{"formula": "triclinic Sn5H18N2O21Se6V3", "sg": "P1", "xc": "ML-r2SCAN+U+rVV10", "ΔE_f [eV per atom]": -1.21}